Estimated by a model fitted to DFT

Within ML-estimated r2SCAN+rVV10, Cmcm ScSi(010) on Pm-3m ZrRu(111) is found to have an ideal work of separation (W_sep) of 3.65 J/m2.

P63mc CdSe(0001)A on P-3m1 CaZn2As2(10-11) was studied in ML-estimated r2SCAN+rVV10, where its ideal work of separation (W_sep) equals 0.55 J/m2.

AgAuF4(100) with a PdSi(011) overlayer was studied in ML-estimated r2SCAN+rVV10 (remark: this method failed a lab check: work of separation), where its ideal work of separation (W_sep) equals 2.78 J/m2.

CuAu3(100) with a Hf(10-11) overlayer was studied in ML-estimated r2SCAN+rVV10, where its ideal work of separation (W_sep) equals 4.22 J/m2.